Values estimated by a neural network for real and hypothetical materials (not simulated directly):

[ML-r2SCAN+rVV10] ML PtSe2/TiTe2 interface: work of adhesion W_adh for rigid separation = 0.28 J m⁻²
[ML-r2SCAN meta-GGA] trigonal Nb6Si2S11 (P-3m1): E_form = -1.11 eV atom⁻¹
[ML-r2SCAN+rVV10 with HSE06 band edges] AlInN2(100) [wurtzite (11-20)]/LiH(100) heterostructure: valence band offset ΔEv (positive if lower in LiH) = 0.85 eV
[an ML model of a learned potential] amorphous Si0.62Ta0.22Sr0.16O1.95: density = 3.81 g cm⁻³
[ML-r2SCAN+rVV10] YCrO3(001)/Si(110) junction (remark: this method failed a lab check): work per unit area to separate the interface into two free surfaces = 2.24 J m⁻²
[ML-r2SCAN+rVV10 with HSE06 band edges] Se(10-10)/Ga2AsP(100) [zincblende (110)] heterostructure: valence band offset ΔEv (positive if lower in Ga2AsP) = -0.11 eV
[ML-r2SCAN+rVV10] orthorhombic Na3K4TeCl17 (Pna2_1): effective mass of holes = 10.7 m₀
[ML-r2SCAN+rVV10] tetragonal K2N4H12SO4 (P-42_1c): bulk elastic modulus = 23.5 GPa
[ML-r2SCAN+rVV10] BiGaO3(100)/cubic HfO2(111) junction (remark: this method failed a lab check): work per unit area to separate the interface into two free surfaces = 1.53 J m⁻²
[ML-r2SCAN meta-GGA] orthorhombic Fe20Ga2V3Nb2B12(110) surface (Pmn2_1): specific surface energy = 2.73 J m⁻²
[ML-r2SCAN meta-GGA] Cr5As (C2/m), (001) surface: electron work function = 4.57 eV
[ML-HSE06 with spin-orbit coupling] cubic Au3Nd3Sb4 (I-43d) (remark: 4f levels left out): estimated E_gap = 0.74 eV